# Values estimated by a neural network for known or invented materials

With ML-r2SCAN+rVV10, we obtain for the dicalcium nitride–single-layer gallium selenide interface an unrelaxed work of separation W$_{sep}$ of 1.5 J m-2.

Calculations on the chromium (110)–single-layer germanium monosulfide interface with ML-r2SCAN+rVV10 yield an unrelaxed work of separation W$_{sep}$ of 4.6 J m-2.

Calculations on the zinc (0001)–single-layer germanium selenide interface with ML-r2SCAN+rVV10 yield an unrelaxed work of separation W$_{sep}$ of 0.6 J m-2.

With ML-r2SCAN+rVV10, we obtain for the gallium (010)–single-layer MoSi$_2$N$_4$ interface an unrelaxed work of separation W$_{sep}$ of 0.3 J m-2.

With ML-r2SCAN+rVV10, we obtain for the vanadium nitride (100)–single-layer zirconium trisulfide interface an unrelaxed work of separation W$_{sep}$ of 0.7 J m-2.

With ML-r2SCAN+rVV10, we obtain for monolayer WSSe (Se side down) on Pd(111) an unrelaxed work of separation W$_{sep}$ of 1.2 J m-2.

Calculations on the hafnium nitride (100)–single-layer tungsten diselenide interface with ML-r2SCAN+rVV10 yield an unrelaxed work of separation W$_{sep}$ of 1.1 J m-2.

Calculations on the ruthenium (10$\bar{1}$1)–single-layer platinum diselenide interface with ML-r2SCAN+rVV10 yield an unrelaxed work of separation W$_{sep}$ of 2.1 J m-2.

Calculations on the arsenic (0001)–single-layer tin monoxide interface with ML-r2SCAN+rVV10 yield an unrelaxed work of separation W$_{sep}$ of 0.2 J m-2.

Calculations on the niobium disulfide–single-layer platinum diselenide interface with ML-r2SCAN+rVV10 yield an unrelaxed work of separation W$_{sep}$ of 0.3 J m-2.

Calculations on the cobalt (10$\bar{1}$0)–single-layer tin selenide interface with ML-r2SCAN+rVV10 yield an unrelaxed work of separation W$_{sep}$ of 2.6 J m-2.

Calculations on the ruthenium (10$\bar{1}$1)–single-layer phosphorene interface with ML-r2SCAN+rVV10 yield an unrelaxed work of separation W$_{sep}$ of 4.9 J m-2.